Q: What does ML-r2SCAN+rVV10 give for C28H34N4O4 (P-1)?
A: The effective hole mass is 10.1 m_0.

Task: estimate the ML-r²SCAN result for Na₃Li₇Mn₇GaP₉ (No. 2).
Answer: effective hole mass 1.92 m_0

Q: What does ML-r2SCAN+rVV10 give for RbTl₂SbBr₆ (No. 146)?
A: The effective hole mass is 3.18 m_0.

Task: estimate the ML-r2SCAN+rVV10 result for ZrRuF8 (Pm-3m).
Answer: effective hole mass 9.0 m_0

Task: estimate the ML-r2SCAN+rVV10 result for Nd₆CuW₂O₁₃Cl₅ (No. 1).
Answer: effective hole mass 12.1 m_0

Task: estimate the ML-r²SCAN result for SrMgC₃O₈ (No. 2).
Answer: effective hole mass 6.9 m_0

Task: estimate the ML-r2SCAN+rVV10 result for C₃H₁₀N₁₀O (No. 2).
Answer: effective hole mass 10.6 m_0

Task: estimate the ML-r2SCAN+U+rVV10 result for Rb₃Fe₂F₉ (No. 194).
Answer: effective hole mass 27.2 m_0

Q: What does ML-r2SCAN+U+rVV10 give for RbCoIrCl₆ (No. 46)?
A: The effective hole mass is 4.9 m_0.

Task: estimate the ML-r2SCAN+U+rVV10 result for FrNiBr3 (P63/mmc).
Answer: effective hole mass 2.34 m_0

Q: What does ML-r²SCAN give for AgCdRhF₆ (No. 102)?
A: The effective hole mass is 9.9 m_0.

Q: What does ML-r2SCAN+U give for Nd₄NiMn₃O₁₂ (No. 2)?
A: The effective hole mass is 0.83 m_0.

Task: estimate the ML-r²SCAN result for LiSc(NbO4)(OH) (P-1).
Answer: effective hole mass 5.2 m_0

Task: estimate the ML-r²SCAN result for FrSb(PO4)2 (P-3).
Answer: effective hole mass 4.1 m_0

Task: estimate the ML-r2SCAN+U result for CsTi₂Cl₇ (No. 11).
Answer: effective hole mass 15.8 m_0

Q: What does ML-r2SCAN+rVV10 give for Cs₂LiLuP₂ (No. 72)?
A: The effective hole mass is 0.97 m_0.